Machine-learning estimates, not calculations

## R-3m Pt2Te3(0001) on P4/mmm TaRu(101)
surrogate r2SCAN+rVV10 results
ideal work of separation (W_sep): 1.9 J/m^2

## TiN(100) on NiB(111)
surrogate r2SCAN+rVV10 results
ideal work of separation (W_sep): 1.8 J/m^2

## Ru(0001) on LaAlO3(11−20) (rhombohedral perovskite structure)
surrogate r2SCAN+rVV10 results
remark: this method failed a lab check: a work of adhesion's change between two substrates
separation work: 1.5 J/m^2

## W2C(101) on Cr3Si(110)
surrogate r2SCAN+rVV10 results
ideal work of separation (W_sep): 5.6 J/m^2

## Ti8C5(0001) on NbAs(101)
surrogate r2SCAN+rVV10 results
ideal work of separation (W_sep): 4 J/m^2

## hexagonal Co(10-11) on Na3Sb(0001)
surrogate r2SCAN+rVV10 results
remark: this method failed a lab check: work of separation
ideal work of separation (W_sep): 1.1 J/m^2

## Pt6Si5(001) on In(110)
surrogate r2SCAN+rVV10 results
ideal work of separation (W_sep): 2.3 J/m^2

## PaAs(100) on Cu2GeTe3(010)
surrogate r2SCAN+rVV10 results
ideal work of separation (W_sep): 0.9 J/m^2

## LaFeO3(100) on GaSb(110)
surrogate r2SCAN+rVV10 results
ideal work of separation (W_sep): 0.7 J/m^2

## YGe(111) on MgSb2O6(101)
surrogate r2SCAN+rVV10 results
remark: this method failed a lab check: work of separation
ideal work of separation (W_sep): 2.3 J/m^2

## Pm-3n Nb3Pt(100) on Cmmm Ta5B6(010)
surrogate r2SCAN+rVV10 results
ideal work of separation (W_sep): 6 J/m^2

## Ir2P(110) on PtP2(100)
surrogate r2SCAN+rVV10 results
remark: this method failed a lab check: work of separation
ideal work of separation (W_sep): 3.1 J/m^2

## V3Ge(100) on LuVO4(110)
surrogate r2SCAN+rVV10 results
remark: this method failed a lab check: work of separation
ideal work of separation (W_sep): 2 J/m^2

## Pt(100) on Ag3PO4(100)
surrogate r2SCAN+rVV10 results
remark: this method failed a lab check: work of separation
ideal work of separation (W_sep): 1.9 J/m^2

## MoB(001) on ZrNi3(10-10)
surrogate r2SCAN+rVV10 results
ideal work of separation (W_sep): 5.1 J/m^2

## Bi(0001) on AgScSe2(10-12)
surrogate r2SCAN+rVV10 results
remark: this method failed a lab check: work of separation
ideal work of separation (W_sep): 0.4 J/m^2

## Ag2BaSnSe4(001) on ferroelectric orthorhombic HfO2(100)
surrogate r2SCAN+rVV10 results
ideal work of separation (W_sep): 0.7 J/m^2

## NbPd3(112) on BiGaO3(010)
surrogate r2SCAN+rVV10 results
remark: this method failed a lab check: work of separation
ideal work of separation (W_sep): 1.5 J/m^2

## CoPt(001) on WC(10-10)
surrogate r2SCAN+rVV10 results
ideal work of separation (W_sep): 4.9 J/m^2

## Ta2GaC(0001) on LaVO4(010)
surrogate r2SCAN+rVV10 results
remark: this method failed a lab check: work of separation
ideal work of separation (W_sep): 1.9 J/m^2

## LiAlSi(110) on GaAs(110)
surrogate r2SCAN+rVV10 results
ideal work of separation (W_sep): 1.9 J/m^2

## MoP(10-10) on Pb3O4(110)
surrogate r2SCAN+rVV10 results
remark: this method failed a lab check: work of separation
ideal work of separation (W_sep): 0.6 J/m^2

## Ni3S2(01-12) on Ti(10-11)
surrogate r2SCAN+rVV10 results
ideal work of separation (W_sep): 4.3 J/m^2

## WS2(0001) on LaSF(001)
surrogate r2SCAN+rVV10 results
ideal work of separation (W_sep): 0.3 J/m^2

## Fm-3m ZrN(100) on Fm-3m NdTe(100)
surrogate r2SCAN+rVV10 results
ideal work of separation (W_sep): 1.2 J/m^2

## Ir(111) on ZnO(10-10)
surrogate r2SCAN+rVV10 results
remark: this method failed a lab check: work of separation
ideal work of separation (W_sep): 1.9 J/m^2

## Co2B(110) on Cu2GeTe3(121)
surrogate r2SCAN+rVV10 results
ideal work of separation (W_sep): 2.9 J/m^2

## Os(10-11) on TbAs(100)
surrogate r2SCAN+rVV10 results
ideal work of separation (W_sep): 3 J/m^2

## BaNbO3(100) on NiSb(10-11)
surrogate r2SCAN+rVV10 results
ideal work of separation (W_sep): 2.2 J/m^2

## BaMgF4(010) on InP(110)
surrogate r2SCAN+rVV10 results
ideal work of separation (W_sep): 0.7 J/m^2

## TaIr3(100) on Ti2GaN(0001)
surrogate r2SCAN+rVV10 results
ideal work of separation (W_sep): 6.3 J/m^2

## MnGa(001) on ScAuSn(110)
surrogate r2SCAN+rVV10 results
remark: this method failed a lab check: work of separation
ideal work of separation (W_sep): 2.8 J/m^2